Rough figures, taken from calculations and perturbed at random

approximate hybrid DFT (HSE06) gives a defect pair of a germanium-for-aluminum substitution and a lithium-for-aluminum substitution in w-AlN a transition level above valence band (+1/0) of 0.27 eV.
approximate hybrid DFT (HSE06) predicts that a defect pair of substitutional carbon and a carbon interstitial defect in Si-I (remark: at or just beyond a band edge in HSE06) has a transition level above valence band (+1/0) of -0.02 eV.
approximate hybrid DFT (HSE06) gives a defect pair of a fluorine-for-oxygen substitution and a silicon-for-yttrium substitution in cubic Y2O3 a transition level above valence band (+3/+2) of -0.16 eV.
approximate hybrid DFT (HSE06) gives a defect pair of a gallium-for-tin substitution and an yttrium-for-tin substitution in tetragonal SnO a transition level above valence band (+2/0) of 0.53 eV.
approximate hybrid DFT (HSE06) gives a defect pair of a chlorine-for-oxygen substitution and a scandium-for-zirconium substitution in monoclinic ZrO2 (remark: the host may rearrange around Cl_O–Sc_Zr(+4)) a transition level above valence band (+4/+2) of 0.42 eV.
approximate hybrid DFT (HSE06) predicts that a hydrogen interstitial defect in B3 AlAs has a transition level above valence band (+1/-1) of 0.77 eV.
approximate hybrid DFT (HSE06) gives a defect pair of a boron-for-silicon substitution and a phosphorus-for-silicon substitution in HfSiO4 (space group I41/amd) a transition level above valence band (+2/+1) of 0.35 eV.
approximate hybrid DFT (HSE06) gives a defect pair of a carbon-for-aluminum substitution and a chlorine-for-oxygen substitution in α-Al2O3 (remark: C_Al–Cl_O(-2) can rearrange into a lower defect; C_Al–Cl_O(-2) has rearranged away from the named sites; C_Al–Cl_O(-3) has rearranged away from the named sites; C_Al–Cl_O can rearrange into a lower defect) a transition level above valence band (-2/-3) of 6.5 eV.
approximate hybrid DFT (HSE06) predicts that a vacancy on the hafnium sublattice in ordered Hf0.5Zr0.5O2 (space group Pc) (ordered alloy) (remark: the host may rearrange around v_Hf(-1); v_Hf can rearrange into a lower defect) has a transition level above valence band (-1/-2) of 2.38 eV.
approximate hybrid DFT (HSE06) gives a defect pair of a fluorine-for-oxygen substitution and a strontium-for-hafnium substitution in HfO2 (space group Pca21) (remark: the host may rearrange around F_O–Sr_Hf(+2); the host may rearrange around F_O–Sr_Hf(+1)) a transition level above valence band (+2/+1) of 0.46 eV.
approximate hybrid DFT (HSE06) predicts that Si on As's site next to a vacancy of Ga in zinc-blende GaAs (space group F-43m) (remark: Si_As–v_Ga(0) can rearrange into a lower defect; Si_As–v_Ga can rearrange into a lower defect) has a transition level above valence band (0/-2) of 0.88 eV.
approximate hybrid DFT (HSE06) predicts that a defect pair of a tungsten-for-indium substitution and a vacancy on the gallium sublattice in InGaZnO4 (space group P2/m) (ordered alloy) (remark: W_In–v_Ga can rearrange into a lower defect) has a transition level above valence band (+2/+1) of 0.44 eV.
approximate hybrid DFT (HSE06) gives Mg on Ga's site next to interstitial F in wurtzite GaN (space group P63mc) (remark: Mg_Ga–F_i can rearrange into a lower defect) a transition level above valence band (0/-1) of 1 eV.
approximate hybrid DFT (HSE06) gives a defect pair of a nitrogen-for-sulfur substitution and a tantalum-for-molybdenum substitution in 2H-MoS2 a transition level above valence band (-1/-2) of 0.65 eV.
approximate hybrid DFT (HSE06) predicts that a magnesium-for-gallium substitution in β-Ga2O3 (space group C2/m) has a transition level above valence band (0/-1) of 0.89 eV.
approximate hybrid DFT (HSE06) gives a defect pair of substitutional phosphorus and substitutional sulfur in diamond-cubic Ge (space group Fd-3m) (remark: at or just beyond a band edge in HSE06) a transition level above valence band (+1/-1) of 0.92 eV.
approximate hybrid DFT (HSE06) predicts that a defect pair of a gallium-for-indium substitution and an oxygen self-interstitial in bixbyite In2O3 has a transition level above valence band (+1/0) of 1.22 eV.
approximate hybrid DFT (HSE06) gives a defect pair of a nitrogen-for-oxygen substitution and a vacancy on the magnesium sublattice in rock-salt MgO (remark: N_O–v_Mg can rearrange into a lower defect) a transition level above valence band (-1/-2) of 2.68 eV.
approximate hybrid DFT (HSE06) predicts that a defect pair of a nitrogen-for-oxygen substitution and a vacancy on the scandium sublattice in cubic Sc2O3 has a transition level above valence band (0/-3) of 2.8 eV.
approximate hybrid DFT (HSE06) gives a defect pair of a nitrogen-for-tellurium substitution and a hydrogen interstitial defect in zinc-blende ZnTe (remark: the host may rearrange around N_Te–H_i(-2)) a transition level above valence band (0/-2) of 2.05 eV.
approximate hybrid DFT (HSE06) gives a defect pair of substitutional nitrogen and substitutional sulfur in diamond (C) (remark: N_C–S_C(-1) has rearranged away from the named sites; N_C–S_C(-2) has rearranged away from the named sites; at or just beyond a band edge in HSE06) a transition level above valence band (-1/-2) of 4.87 eV.
approximate hybrid DFT (HSE06) gives a defect pair of a sodium-for-calcium substitution and a hydrogen interstitial defect in alpha-CaF2 a transition level above valence band (+1/0) of 0.62 eV.
approximate hybrid DFT (HSE06) gives a defect pair of a silicon-for-germanium substitution and a vacancy on the germanium sublattice in rutile GeO2 (space group P42/mnm) (remark: the host may rearrange around Si_Ge–v_Ge(0); Si_Ge–v_Ge can rearrange into a lower defect) a transition level above valence band (0/-2) of 1.53 eV.
approximate hybrid DFT (HSE06) gives a defect pair of a carbon-for-nitrogen substitution and a carbon-for-nitrogen substitution in β-Si3N4 (space group P63/m) a transition level above valence band (0/-2) of 3.58 eV.